Calculated results with some random noise added

rutile GeO2, one Si atom in place of a host Ge atom paired with Al occupying one Ge site at nearest-neighbour distance; approximate HSE06; transition level above valence band (0/-1) 0.11 eV
rutile TiO2, Al on the Ti sublattice in the first coordination shell of the H_i defect; approximate HSE06 (remark: sensitive to the host's soft mode); 0/-1 level relative to the VBM 2.81 eV
monoclinic HfO2, Ti substituting for Hf directly beside the Ca-on-Hf substitution; approximate HSE06 (remark: the host may rearrange around Ca_Hf–Ti_Hf(0)); transition level above valence band (0/-2) 1.01 eV
HfZrO4 in Pc, Sr_Hf substitutional defect next to the C-on-O substitution, an ordered alloy; approximate HSE06; thermodynamic charge transition level (-3/-4) from the valence band 4.15 eV
β-Si3N4, carbon at a nitrogen site paired with substitutional magnesium on the silicon sublattice; approximate HSE06 (remark: C_N–Mg_Si can rearrange into a lower defect); transition level above valence band (-1/-2) 2.35 eV
2H-WSe2 in P63/mmc, 1NN complex of a single Se vacancy with a vacant Se site; approximate HSE06; thermodynamic charge transition level (0/-1) from the valence band 0.74 eV
wurtzite ZnO in P63mc, nearest-neighbour pair of the Sn-on-Zn substitution and one In atom in place of a host Zn atom; approximate HSE06; +3/+2 thermodynamic level (from VBM) 2.09 eV
alpha-Al2O3, F_O-Hf_Al complex; approximate HSE06; ε(0/-1) referenced to the valence band edge 7.29 eV
β-Ga2O3 in C2/m, Mg on the Ga sublattice in the first coordination shell of the Mg-on-Ga substitution; approximate HSE06; 0/-1 thermodynamic level (from VBM) 0.64 eV
monoclinic ZrO2, Ca-on-Zr substitution in the first coordination shell of substitutional Ca on the Zr site; approximate HSE06 (remark: the host may rearrange around Ca_Zr–Ca_Zr(+1); a lower state of Ca_Zr–Ca_Zr(+1) may be missing; the host may rearrange around Ca_Zr–Ca_Zr(0)); +1/0 charge-state transition energy above the VBM 0.39 eV
quartz (SiO2) in P3221, C_Si-Ge_Si pair; approximate HSE06; transition level above valence band (+1/0) 0.51 eV
4H-SiC in P63mc, substitutional F on the C sublattice; approximate HSE06; ε(0/-1) referenced to the valence band edge 2.88 eV
CuAu-I ordered InGaAs2 in P-4m2, one Zn atom in place of a host Ga atom with an empty As lattice site as its nearest neighbour, an ordered alloy; approximate HSE06; +2/0 level, VBM-referenced -0.29 eV
hafnon, HfSiO4, Ti_Hf-H_i complex; approximate HSE06; energy of the 0/-2 transition above the valence band top 5.1 eV
wurtzite GaN, complex of C in place of one Ga atom and a V_N vacancy; approximate HSE06 (remark: C_Ga–v_N can rearrange into a lower defect; at or just beyond a band edge in HSE06); 0/-1 ionization level above the VBM 3.45 eV
bixbyite Y2O3, F in place of one O atom; approximate HSE06; +1/-1 thermodynamic level (from VBM) 4.82 eV
zinc-blende AlAs, Si replacing an Al atom; approximate HSE06 (remark: at or just beyond a band edge in HSE06); +1/-1 charge-state transition energy above the VBM 1.47 eV
rutile SnO2 in P42/mnm, complex of Zn substituting for Sn and Zn at a site normally held by Sn at nearest-neighbour separation; approximate HSE06 (remark: the host may rearrange around Zn_Sn–Zn_Sn(0); the host may rearrange around Zn_Sn–Zn_Sn(-1)); transition level above valence band (0/-1) 1.32 eV